Learned estimates of DFT results for materials that may not exist.

We ran ML-DFT-r2SCAN on the (001) surface of Sr3In2(AsO4)4 (P21/c) and found that its ionisation energy is 6.51 eV. We ran ML-DFT-r2SCAN on the (001) surface of Ra2BeN2 (I4/mmm) and found that its ionisation energy is 1.60 eV. When the (01-3) surface of Bi16TiSn15O56 (P-1) is calculated with ML-DFT-r2SCAN, the ionisation energy is 6.08 eV. When the (1-20) triclinic C6H14S2Te surface (P-1) is calculated with ML-r2SCAN+rVV10, the ionisation energy is 4.75 eV. We ran ML-DFT-r2SCAN on the (011) surface of Li8As2Po (Immm) and found that its ionisation energy is 3.30 eV. We ran ML-DFT-r2SCAN on the (001) orthorhombic BaNb2MoO6 surface (Cmcm) and found that its ionisation energy is 1.50 eV. We ran ML-DFT-r2SCAN on the (100) surface of Cd2MnO4 (Pnma) and found that its ionisation energy is 5.40 eV. We ran ML-DFT-r2SCAN on the (0001) hexagonal strontium hexagallate surface (P6_3mc) and found that its ionisation energy is 5.78 eV. We ran ML-r2SCAN+rVV10 on the (10-2) monoclinic C12H6O4S2 surface (P2_1/c) and found that its ionisation energy is 5.55 eV. When the (10-17) rhombohedral PbAgI3 surface (R-3) is calculated with ML-DFT-r2SCAN, the ionisation energy is 6.15 eV. When the (10-1) monoclinic AcB3O6 surface (C2/c) is calculated with ML-r2SCAN+rVV10, the ionisation energy is 6.50 eV. When the (10-11) trigonal mercury(II) oxide surface (P3_221) is calculated with ML-r2SCAN+rVV10, the ionisation energy is 6.45 eV. We ran ML-r2SCAN+rVV10 on the (01-1) triclinic Be2Zn4Cd6S9O3 surface (P-1) and found that its ionisation energy is 6.27 eV. When the (001) monoclinic Sr3CoMnO6 surface (C2/c) is calculated with ML-r2SCAN+U+rVV10, the ionisation energy is 4.08 eV. We ran ML-DFT-r2SCAN on the (10-14) rhombohedral CdTiN2 surface (R-3m) and found that its ionisation energy is 4.26 eV. When the (010) surface of Mg2GaTaN4 (Pmn21) is calculated with ML-DFT-r2SCAN, the ionisation energy is 4.99 eV. We ran ML-r2SCAN+rVV10 on the (010) orthorhombic GeS2I6 surface (Pmc2_1) and found that its ionisation energy is 6.22 eV. We ran ML-DFT-r2SCAN on the (100) surface of Pm2Ti2O7 (Fd-3m) (remark: 4f levels left out) and found that its ionisation energy is 5.96 eV. When the (101) monoclinic Ba3Mg2Ge2N6 surface (C2/c) is calculated with ML-DFT-r2SCAN, the ionisation energy is 2.59 eV. When the (100) tetragonal BaAc2BeS5 surface (I4/mcm) is calculated with ML-DFT-r2SCAN, the ionisation energy is 5.60 eV. When the (10-14) surface of Ba3MgNb2O9 (P63/m) is calculated with ML-DFT-r2SCAN, the ionisation energy is 5.53 eV. When the (011) monoclinic K3(SeH)Se surface (P2_1/c) is calculated with ML-r2SCAN+rVV10, the ionisation energy is 3.18 eV. When the (011) surface of BaHgSnTe4 (I222) is calculated with ML-r2SCAN+rVV10, the ionisation energy is 5.37 eV. We ran ML-DFT-r2SCAN on the (100) monoclinic TbInSiO5 surface (C2/c) (remark: 4f levels left out) and found that its ionisation energy is 6.65 eV.